Within ML-r2SCAN, melt-quenched amorphous Fe-Ni-Zr (18 at.% Ni and 8 at.% Zr, balance Fe) (remark: a learned potential made the glass) is found to have a density ρ of 7.79 g/cc.